Surrogate-model predictions

Calculations on a film of B2 TbMg (111) on MAX-phase Ti2GaN (10-11) with ML-r2SCAN+rVV10 yield a work of separation of 2.38 J m-2.